Read every value below as a machine-learned estimate of what the stated method would give, not as a calculation or measurement. Some random noise has been added.

ML-predicted r2SCAN | an extra Cu atom between lattice sites at the VGe2/Si(111) interface (remark: an idealized interface) | dopant segregation energy | -1.7 eV
As for germanium containing interstitial Mn attached to a vacancy decorated with two Zn on adjacent substitutional sites (remark: all defects neutral), the incremental interstitial binding energy with ML-predicted HSE06 comes out at 2.20 eV.
The ML-predicted HSE06 data give the pair stabilization energy (energy saved by combining two neutral defects into a neutral complex) for one Cr atom adsorbed on the sheet paired with Ge substituting for Mo at nearest-neighbour distance in monolayer MoS2 as 3.6 eV.
Here the relaxed work of adhesion for Co(0001) on baddeleyite-type ZrO2(001) with S at a dose of 5.0e14 cm^-2 where the two meet (remark: not checked against measurements) is given by ML-predicted r2SCAN as 0.19 J/m2.
Method: ML-predicted HSE06; property: neutral complex binding energy; structure: one H atom in an interstitial position with one Ag atom in an interstitial position as its nearest neighbour in SiGe; value: 1.2 eV.
Result for hafnon, HfSiO4 containing Ge at a site normally held by Si and one Nb atom in an interstitial position as nearest neighbours (remark: all defects neutral), ML-predicted HSE06 level, binding energy: about 0.8 eV.
We consider an extra H atom between lattice sites at the interface that Ge(111) forms with Zr2Si (remark: an idealized interface), for which the ML-predicted r2SCAN segregation energy per atom (most stable interface position minus a position inside the semiconductor) is about -2.0 eV.
Method: ML-predicted HSE06; property: interstitial detachment energy (cost of moving the added interstitial far from the cluster, all species neutral); structure: interstitial Ni held at the dopant-decorated vacancy Ga3V in Ge; value: about 2.6 eV.
For the relaxed adhesion energy (work per area to split the interface, minimized over which surface keeps the impurity) of a film of Cu(111) on MoSi-ended A15-type Mo3Si(001) with O at 1/3 monolayer coverage at the interface (remark: this method has passed no lab check, and failed one on pairs that react), ML-predicted r2SCAN+rVV10 yields about 2.1 J/m².
The neutral-pair binding energy for the Ta interstitial and a single Ag atom replacing Si on neighbouring sites in SiGe, ordered as zinc blende (the real alloy is random), according to ML-predicted HSE06, is 1.92 eV.
The ML-predicted r2SCAN+rVV10 prediction for the relaxed adhesion energy (work per area to split the interface, minimized over which surface keeps the impurity) of a film of Bi(0001) on ZrO2(001) (baddeleyite structure) with 3.7 atoms of S per square nanometre at the interface (remark: this method failed a lab check: a work of adhesion's change between two substrates) is 0.5 J/m2.
Entry for the 1NN complex of Co substituting for Si with the Mn-on-Si substitution in SiGe, ordered as zinc blende (the real alloy is random): ML-predicted HSE06 pair stabilization energy (energy saved by combining two neutral defects into a neutral complex) = about 0.3 eV.
The ML-predicted r2SCAN value of the interfacial segregation energy (energy at the preferred interface site, taking the semiconductor interior as zero) for the V2C/Si(001) heterointerface hosting the Fe_i defect (remark: an idealized interface) is -2.68 eV.
Checked the ML-predicted HSE06 cluster binding energy (isolated neutral vacancy and dopants minus the neutral cluster) for a single BCV defect in Si (Fd-3m) and got 1.2 eV.
